orthorhombic Ba<sub>6</sub>Ti<sub>14</sub>Sn<sub>14</sub>Pd<sub>3</sub> in Ibam, #72 by ML-r2SCAN meta-GGA → perceptual lightness L* 75